We used a machine-learned model to estimate what the named method would give for every value below; these are not calculations or measurements. Some random noise has been added.

Estimated HSE predicts the binding energy (positive if they attract) (between neutral defects) for S on Si's site next to interstitial Nb in zinc-blende SiGe (F-43m, an ordered alloy) to be about 1.11 eV.
Applied to a substitutional Ge atom located at the silicon(110)/niobium (bcc) boundary (remark: an idealized interface), estimated r²SCAN gives the dopant segregation energy as 0.0 eV.
With the estimated r²SCAN functional, the interface segregation energy for the Pt interstitial at the interface that silicon(001) forms with lanthanum hexaboride (remark: an idealized interface) works out to -2.7 eV.
Property: binding energy E_b (positive if bound) for neutral defects; system: interstitial Co next to interstitial N in diamond-cubic Ge (Fd-3m); estimated HSE value: 2.20 eV.
